Estimates, from a fitted model

# ML-estimated band gap [eV]; ML-estimated total thermal conductivity [W/(m K)]
Nd0.5Eu0.5PO4 (I4_1/amd, #141): 3.53 4.79
Eu3 Nd1 O6 (Cmc2_1, #36): 3.64 3.10
Na4Y2CrAs2O13: 2.99 2.38
CsAl1.06W0.94O6: 3.55 2.32
Lu0.93Yb0.07VO4: 3.80 7.0
Cd1 Nd2 O4: 3.80 2.50
Dy1 N13 Si9: 4.77 12.7
Hg0.4Zn0.6Te: 0.86 1.14
Ba1 Br1 O1: 3.63 1.31
C2/c Cs2In2S5: 2.88 0.88
K10 O9 Si2: 4.31 1.27
La2 Mn1 O5 Zn1: 2.77 2.39
Hf1 Se2 Sr2 Te2: 0.94 0.80
Al1 Eu1 O8 V2 (I4_1/amd, #141): 2.94 3.80
Ga2 Na2 Se6 Si1: 2.90 0.95
Ge0.35Pb0.65Se: 0.44 0.65
Cs3Sn2Sb5Se18: 1.45 0.51
ErAgTe2: 1.23 0.92
Ca1 Er1 Ga1 Se4: 2.25 1.12
Cd0.78Mn0.22Si2Se4: 2.19 1.31
NiBr2S7H2: 1.71 1.59
Ba1 Li2 Nb2 O7: 3.38 1.80
I-42d AgAlTe1.2Se0.8: 2.26 0.68
K0.06TiTl0.94S2: 0.95 1.51
B1 Er1 Te3: 0.92 1.27
LiAl0.1Ga0.9S2: 4.02 6.3
RbSnCl2.45Br0.55 (Pm-3m, #221): 2.58 0.75
Bi1 Li1 P2 S6: 1.94 1.05
C6 Ca1 N8: 5.02 5.9
B1 Co2 H2 K1 O3: 2.59 3.31
Br5 Pt1 Rb3: 2.01 0.60
Cs0.75Na0.25K2Sb: 1.03 0.51